Estimates, from a fitted model

ML-estimated lattice constant a [Å]
NbSiSe [P4/nmm] 3.485
As₅Pt₃ [I4/mcm] 6.227
Pd₄As₂Dy [P4₂/mnm] 8.66
AlCo₄La [P6/mmm] 5.150
ZrSn₀.₆Be₂.₄ [Pm3̄m] 5.329
TePt₀.₉₆Pd₀.₀₄ [P6₃/mmc] 3.928
MoFe₂O₆ [P4₂/mnm] 4.509
Mg0.85Zn0.15NiMo3O8 [P63mc] 5.523
Rb₂Mo₀.₉₆Zr₀.₀₄Br₆ [Fm3̄m] 10.60
KYSe2 [R-3m] 4.179
Sr₀.₉Y₀.₁TiO₃ [Pm3̄m] 3.974
NdTeBrS₃ [P4/nmm] 7.99
Ho2Ni0.9405La0.0095Si2.95 [P6/mmm] 5.068
BiMg [P6₃/mmc] 4.274
Mn₃Pd₀.₉Ni₀.₁N₀.₈₉ [Pm3̄m] 3.940
ZnCu2Sn0.06Ge0.94Se4 [I-4] 5.625